A neutral missing Bi atom in BiAs3S6 in Cm, No. 8 (Bi-rich conditions) was studied in ML-r2SCAN+rVV10, where its E_f equals 2.54 eV. A neutral Pt vacancy in MgPt6Cu in Fm-3m (Pt-rich) was studied in ML-r²SCAN, where its E_f equals 1.28 eV. A neutral missing Fe atom in Fe2BiP3S3 in Pbcn, No. 60 (Fe-rich conditions) was studied in ML-r²SCAN, where its E_f equals 2.17 eV. Within ML-r²SCAN, a neutral missing N atom in ScVN2 in R-3m, No. 166 (N-rich conditions) is found to have an E_f of 2.90 eV. A neutral missing Li atom in Cs2Na2Li3V3Se7 in Cm, No. 8 (Li-rich conditions) was studied in ML-r²SCAN, where its E_f equals 1.50 eV. Within ML-r²SCAN, a neutral O vacancy in Mg2Zr5O12 in P1 (O-rich) is found to have an E_f of 6.37 eV. Within ML-r²SCAN, a neutral missing vanadium atom in Sr2ZrV5O15 in Pmm2, No. 25 (V-rich conditions) is found to have an E_f of 5.74 eV. A neutral missing Ag atom in Ag2MnGeS4 in Pmn21, No. 31 (Ag-rich conditions) was studied in ML-r²SCAN, where its E_f equals 0.86 eV. A neutral missing Pd atom in Ca5Pd2Sb in R-3, No. 148 (Pd-rich conditions) was studied in ML-r²SCAN, where its E_f equals 1.64 eV. Within ML-r²SCAN, a neutral missing Cu atom in Ti2NiCu in Pmm2, No. 25 (Cu-rich conditions) is found to have an E_f of 1.40 eV. Within ML-r²SCAN, a neutral missing Hf atom in HfO2 in Pbca, No. 61 (Hf-rich conditions) is found to have an E_f of 16.29 eV. A neutral missing O atom in Li3TaO4 in Pmn21, No. 31 (O-rich conditions) was studied in ML-r²SCAN, where its E_f equals 6.35 eV. Within ML-r²SCAN, a neutral missing H atom in Ca2Pd6H in Fm-3m, No. 225 (H-rich conditions) is found to have an E_f of 0.96 eV. Within ML-r²SCAN, a neutral missing Se atom in Li2SnSe3 in C2/m, No. 12 (Se-rich conditions) is found to have an E_f of 1.56 eV. Within ML-r²SCAN, a neutral missing Zr atom in BaMgZr2O6 in P4/mmm, No. 123 (Zr-rich conditions) is found to have an E_f of 15.55 eV. Within ML-r²SCAN, a neutral Ba vacancy in BaPd2Ge2 in Fddd (Ba-rich) is found to have an E_f of 3.60 eV.